Sr2PdIn2 in P2_12_12_1 by ML-DFT-r2SCAN → plasma frequency 2.5 eV
La3Pd7P4 in C2/m by ML-DFT-r2SCAN → plasma frequency 2.4 eV
IrPd2Al8 in C2/m by ML-DFT-r2SCAN → plasma frequency 4.7 eV
La6Ga4Ni6Rh5 in Cmmm by ML-DFT-r2SCAN → plasma frequency 2.3 eV
TaGe3TeP3N in P4/nmm by ML-r2SCAN+rVV10 → plasma frequency 4.3 eV
ZrSiGeRh in P4/mmm by ML-DFT-r2SCAN → plasma frequency 4.9 eV
Co2B3Te3Rh10C2 in P4_2/mcm by ML-DFT-r2SCAN → plasma frequency 2.6 eV
Ti3Ru4Si in P4/mmm by ML-DFT-r2SCAN → intraband plasma energy at the r2SCAN level 2.2 eV
La9Al3N2 in P-3m1 by ML-DFT-r2SCAN → plasma frequency 2.7 eV
Co3PdO in I4/mcm by ML-DFT-r2SCAN → plasma frequency 3.4 eV
Zr3Sn2As3Se10 in P-4m2 by ML-DFT-r2SCAN → plasma frequency 2.8 eV
AgGa5Al2 in P1 by ML-DFT-r2SCAN → plasma frequency 7.6 eV
Y3TaB7 in Cmcm by ML-DFT-r2SCAN → plasma frequency 2.3 eV
CaMg2Sc3Nb4Ni2 in P4/mmm by ML-DFT-r2SCAN → plasma frequency 3.1 eV
Ti5Mo3 in Pmm2 by ML-DFT-r2SCAN → plasma frequency 4.0 eV
Ca2Pd3Ga4Sn in P-4m2 by ML-DFT-r2SCAN → plasma frequency 4.9 eV
Sn3AsSe2 in C2/c by ML-r2SCAN+rVV10 → plasma frequency 4.3 eV
KV6Si8O24 in C2/m by ML-r2SCAN+U → plasma frequency 0.3 eV
SrIn6Ir2Pt4 in I-42m by ML-DFT-r2SCAN → plasma frequency 3.3 eV
LuTaN2 in R-3m by ML-DFT-r2SCAN → intraband plasma energy at the r2SCAN level 6.5 eV
Hg7Bi2YO2 in P4/mmm by ML-r2SCAN+rVV10 → plasma frequency 4.1 eV
Na6LiBa2 in P-3m1 by ML-DFT-r2SCAN → plasma frequency 3.1 eV
PdGa12Al7 in R-3 by ML-DFT-r2SCAN → plasma frequency 5.7 eV
Sr2Pd3Zn2 in C2/m by ML-DFT-r2SCAN → plasma frequency 4.3 eV